Values estimated by a neural network for known or invented materials (not calculations).

Mg3FeO4 (I4/mmm), Cl-on-O substitution, defect formation energy minimized over growth conditions; ML-r²SCAN with HSE06 band edges (remark: further charges may be stable); ΔHf (EF = E_VBM + Eg/2) 3.47 eV
Hf3SnO8 (P2), Nb-on-Hf substitution, defect formation energy minimized over growth conditions; ML-r²SCAN with HSE06 band edges (remark: further charges may be stable); ΔHf (EF = E_VBM + Eg/2) 0.20 eV
Ba3Si4Te (Pnma), La on Ba's site, in the growth that favours it most; ML-r²SCAN+rVV10 with HSE06 band edges (remark: further charges may be stable); ΔHf (EF = E_VBM + Eg/2) 0.11 eV
MgCdBaS3 (Cc), F on S's site; an ML model of the study of a defect (r²SCAN+rVV10, against HSE06's band edges) (remark: further charges may be stable); ΔHf of the defect at EF = E_VBM + Eg/2 in its most favorable growth limit 0.98 eV
LiZn2InS4 (I-42m), In on Zn's site, in the growth that favours it most; ML-r²SCAN with HSE06 band edges (remark: further charges may be stable); ΔHf (EF = E_VBM + Eg/2) -0.31 eV
LaSb3S6 (P21/m), La on Sb's site, in the growth that favours it most; ML-r²SCAN+rVV10 with HSE06 band edges (remark: further charges may be stable); ΔHf (EF = E_VBM + Eg/2) 0.22 eV
Sr2Zn2O2SeS (P3m1), H at an interstitial site, defect formation energy minimized over growth conditions; ML-r²SCAN with HSE06 band edges (remark: further charges may be stable); ΔHf (EF = E_VBM + Eg/2) 1.03 eV
ordered inverse spinel magnesium indium oxide (P4_122), Sc-on-Mg substitution; an ML model of the study of a defect (r²SCAN, against HSE06's band edges) (remark: further charges may be stable); ΔHf of the defect at EF = E_VBM + Eg/2 in its most favorable growth limit -1.49 eV
MgZnTe2 (Pna2_1), Sb-on-Te substitution; an ML model of the study of a defect (r²SCAN, against HSE06's band edges, with one trapped carrier's self-interaction removed) (remark: further charges may be stable); ΔHf of the defect at EF = E_VBM + Eg/2 in its most favorable growth limit 0.59 eV
GeIrS (P2_1/c), Ni at an interstitial site; an ML model of the study of a defect (r²SCAN, against HSE06's band edges) (remark: further charges may be stable); ΔHf of the defect at EF = E_VBM + Eg/2 in its most favorable growth limit 2.17 eV
YSbS3 (P21/m), Y vacancy, in the growth that favours it most; ML-r²SCAN+rVV10 with HSE06 band edges (remark: further charges may be stable); ΔHf (EF = E_VBM + Eg/2) 0.98 eV
Na2BeSnTe4 (I-4), Ag-on-Be substitution, defect formation energy minimized over growth conditions; ML-r²SCAN+rVV10 with HSE06 band edges (remark: further charges may be stable); ΔHf (EF = E_VBM + Eg/2) 0.31 eV
BaFe2GeSe6 (P2_12_12), Cl at an interstitial site; an ML model of the study of a defect (r²SCAN+rVV10, against HSE06's band edges) (remark: further charges may be stable); ΔHf of the defect at EF = E_VBM + Eg/2 in its most favorable growth limit 1.42 eV
WTe9O30 (R-3), Cl-on-O substitution, defect formation energy minimized over growth conditions; ML-r²SCAN+rVV10 with HSE06 band edges (remark: further charges may be stable); ΔHf (EF = E_VBM + Eg/2) 1.53 eV
In3GaAs4 (P-43m), Ag at an interstitial site, defect formation energy minimized over growth conditions; ML-r²SCAN+rVV10 with HSE06 band edges (remark: further charges may be stable); ΔHf (EF = E_VBM + Eg/2) 1.04 eV
MgSe2 (Pa-3), As-on-Se substitution, defect formation energy minimized over growth conditions; ML-r²SCAN with HSE06 band edges (remark: further charges may be stable); ΔHf (EF = E_VBM + Eg/2) 1.57 eV
Ti2MoO4(PO4)2 (Pbcn), O vacancy, in the growth that favours it most; ML-r²SCAN with HSE06 band edges (remark: further charges may be stable); ΔHf (EF = E_VBM + Eg/2) 0.21 eV
In7AlSb8 (F-43m), H at an interstitial site; an ML model of the study of a defect (r²SCAN+rVV10, against HSE06's band edges) (remark: further charges may be stable); ΔHf of the defect at EF = E_VBM + Eg/2 in its most favorable growth limit 1.79 eV
InTe (indium monotelluride) (R-3m), Br-on-Te substitution, defect formation energy minimized over growth conditions; ML-r²SCAN+rVV10 with HSE06 band edges (remark: further charges may be stable); ΔHf (EF = E_VBM + Eg/2) 0.85 eV
GaAlSb2 (P-4m2), C-on-Sb substitution, defect formation energy minimized over growth conditions; ML-r²SCAN+rVV10 with HSE06 band edges (remark: further charges may be stable); ΔHf (EF = E_VBM + Eg/2) 1.90 eV
BAs (F-43m), Be on B's site, in the growth that favours it most; ML-r²SCAN with HSE06 band edges (remark: further charges may be stable); ΔHf (EF = E_VBM + Eg/2) 0.30 eV
C15H26O3S (P1), S-on-C antisite, defect formation energy minimized over growth conditions; ML-r²SCAN with HSE06 band edges (remark: further charges may be stable); ΔHf (EF = E_VBM + Eg/2) 0.86 eV
In3O5 (P1), H at an interstitial site; an ML model of the study of a defect (r²SCAN, against HSE06's band edges) (remark: further charges may be stable); ΔHf of the defect at EF = E_VBM + Eg/2 in its most favorable growth limit -0.67 eV
Ra2Mg5UZn2O12 (P-1), Mg vacancy, defect formation energy minimized over growth conditions; ML-r²SCAN with HSE06 band edges (remark: further charges may be stable); ΔHf (EF = E_VBM + Eg/2) 2.33 eV